## RuPd4 (I4/m)
ML-r2SCAN meta-GGA results
plasma frequency ω_p: 4.0 eV

## non-crystalline Ti0.48Ta0.46W0.06Ox
ML-r²SCAN+rVV10 results
remark: a learned potential made the glass
modulus of elasticity in tension: 96 GPa